crystal	symmetry	functional	effective hole mass [m0]
tetragonal C6H6Ge2F4N2	I-42m, tetragonal	ML-r2SCAN+rVV10	2.69
triclinic ZrMgOBr2	P-1, triclinic	ML-r2SCAN+rVV10	2.69